Surrogate-model predictions for materials that may not exist.

amorphous Fe78B13Al9
functional: ML-r²SCAN
remark: a learned potential made the glass
per-atom formation energy: 0.02 eV/atom

amorphous Si47Zr41Ba12 oxynitride with 6% N
functional: ML-r2SCAN+rVV10
remark: a learned potential made the glass
per-atom formation energy: -3.17 eV/atom

non-crystalline tellurium germanium zinc lanthanum oxide (Ge/(Te+Ge+Zn+La) = 0.17, Zn/(Te+Ge+Zn+La) = 0.13, La/(Te+Ge+Zn+La) = 0.08)
functional: ML-r2SCAN+rVV10
remark: a learned potential made the glass
per-atom formation energy: -1.47 eV/atom

non-crystalline Ge–Te–Se (52 at.% Ge, 37 at.% Te and 11 at.% Se)
functional: ML-r2SCAN+rVV10
remark: a learned potential made the glass
per-atom formation energy: 0.04 eV/atom

non-crystalline Ta–Ge–Sb–Te (6 at.% Ta, 5 at.% Ge, 5 at.% Sb and 84 at.% Te)
functional: ML-r2SCAN+rVV10
remark: a learned potential made the glass
per-atom formation energy: 0.04 eV/atom

non-crystalline N:H (55 at.% H, 2.296 g/cm3)
functional: ML-r2SCAN+rVV10
remark: a learned potential made the glass
per-atom formation energy: -0.19 eV/atom

non-crystalline hafnium silicon yttrium oxide (Si/(Hf+Si+Y) = 0.24, Y/(Hf+Si+Y) = 0.17)
functional: ML-r2SCAN+rVV10
remark: a learned potential made the glass
per-atom formation energy: -3.56 eV/atom

amorphous Si72Ni28 at 2.424 g/cm³
functional: ML-r2SCAN+rVV10
remark: a learned potential made the glass
per-atom formation energy: 0.05 eV/atom

non-crystalline tantalum bismuth aluminum oxide (Bi/(Ta+Bi+Al) = 0.37, Al/(Ta+Bi+Al) = 0.09)
functional: ML-r2SCAN+rVV10
remark: a learned potential made the glass
per-atom formation energy: -2.55 eV/atom

amorphous Hf66Sr34 oxide
functional: ML-r2SCAN+rVV10
remark: a learned potential made the glass
per-atom formation energy: -3.63 eV/atom

a-Fe–Co–P (39 at.% Fe, 36 at.% Co and 25 at.% P)
functional: ML-r²SCAN
remark: a learned potential made the glass
per-atom formation energy: -0.17 eV/atom

non-crystalline silicon tin lanthanum oxide (Sn/(Si+Sn+La) = 0.37, La/(Si+Sn+La) = 0.22)
functional: ML-r2SCAN+rVV10
remark: a learned potential made the glass
per-atom formation energy: -2.66 eV/atom

non-crystalline indium tin silicon oxide (Sn/(In+Sn+Si) = 0.3, Si/(In+Sn+Si) = 0.19)
functional: ML-r2SCAN+rVV10
remark: a learned potential made the glass
per-atom formation energy: -2.01 eV/atom

a-Zr–Zn–Ta (76 at.% Zr, 14 at.% Zn and 10 at.% Ta)
functional: ML-r²SCAN
remark: a learned potential made the glass
per-atom formation energy: 0.06 eV/atom

non-crystalline silicon tungsten phosphorus oxide (W/(Si+W+P) = 0.29, P/(Si+W+P) = 0.25)
functional: ML-r2SCAN+rVV10
remark: a learned potential made the glass
per-atom formation energy: -2.49 eV/atom

non-crystalline zirconium tin zinc oxide (Sn/(Zr+Sn+Zn) = 0.45, Zn/(Zr+Sn+Zn) = 0.06)
functional: ML-r2SCAN+rVV10
remark: a learned potential made the glass
per-atom formation energy: -2.69 eV/atom

amorphous Ni65Ti35 oxide
functional: ML-r2SCAN+rVV10
remark: a learned potential made the glass
per-atom formation energy: -2.34 eV/atom

non-crystalline boron lanthanum oxide (B<sub>0.64</sub>La<sub>0.36</sub>O<sub>1.5</sub>)
functional: ML-r2SCAN+rVV10
remark: a learned potential made the glass
per-atom formation energy: -3.09 eV/atom

amorphous Fe70Ni20Al10
functional: ML-r²SCAN
remark: a learned potential made the glass
per-atom formation energy: 0.01 eV/atom

non-crystalline AlPON (25.5 at.% Al, 12 at.% P, 50.6 at.% O and 11.9 at.% N)
functional: ML-r2SCAN+rVV10
remark: a learned potential made the glass
per-atom formation energy: -2.61 eV/atom

non-crystalline ZrLaBaSiON (22.6 at.% Zr, 6.4 at.% La, 6 at.% Ba, 5.2 at.% Si, 36.4 at.% O and 23.3 at.% N)
functional: ML-r2SCAN+rVV10
remark: a learned potential made the glass
per-atom formation energy: -2.73 eV/atom

non-crystalline AsTe (atomic ratio As:Te = 75:25)
functional: ML-r2SCAN+rVV10
remark: a learned potential made the glass
per-atom formation energy: 0.12 eV/atom

amorphous Sb52Ge29Si19 oxide
functional: ML-r2SCAN+rVV10
remark: a learned potential made the glass
per-atom formation energy: -1.76 eV/atom

non-crystalline Ge–Te–Se–S (52 at.% Ge, 26 at.% Te, 16 at.% Se and 6 at.% S)
functional: ML-r2SCAN+rVV10
remark: a learned potential made the glass
per-atom formation energy: -0.01 eV/atom

non-crystalline aluminum magnesium zirconium oxide (Mg/(Al+Mg+Zr) = 0.28, Zr/(Al+Mg+Zr) = 0.27)
functional: ML-r2SCAN+rVV10
remark: a learned potential made the glass
per-atom formation energy: -3.29 eV/atom

non-crystalline silicon boron titanium phosphorus oxide (B/(Si+B+Ti+P) = 0.21, Ti/(Si+B+Ti+P) = 0.18, P/(Si+B+Ti+P) = 0.15)
functional: ML-r2SCAN+rVV10
remark: a learned potential made the glass
per-atom formation energy: -2.83 eV/atom

non-crystalline titanium hafnium aluminum oxide (Hf/(Ti+Hf+Al) = 0.16, Al/(Ti+Hf+Al) = 0.16)
functional: ML-r2SCAN+rVV10
remark: a learned potential made the glass
per-atom formation energy: -3.36 eV/atom

amorphous Si64Y27Te9 oxynitride with 40% N
functional: ML-r2SCAN+rVV10
remark: a learned potential made the glass
per-atom formation energy: -2.32 eV/atom

non-crystalline Mo–Al–P (30 at.% Mo, 26 at.% Al and 44 at.% P)
functional: ML-r²SCAN
remark: a learned potential made the glass
per-atom formation energy: -0.33 eV/atom

non-crystalline hafnium titanium aluminum oxide (Ti/(Hf+Ti+Al) = 0.19, Al/(Hf+Ti+Al) = 0.06)
functional: ML-r2SCAN+rVV10
remark: a learned potential made the glass
per-atom formation energy: -3.63 eV/atom

non-crystalline Ga–Te (9 at.% Ga and 91 at.% Te)
functional: ML-r2SCAN+rVV10
remark: a learned potential made the glass
per-atom formation energy: 0.04 eV/atom

non-crystalline tin indium aluminum titanium oxide (In/(Sn+In+Al+Ti) = 0.31, Al/(Sn+In+Al+Ti) = 0.2, Ti/(Sn+In+Al+Ti) = 0.08)
functional: ML-r2SCAN+rVV10
remark: a learned potential made the glass
per-atom formation energy: -2.16 eV/atom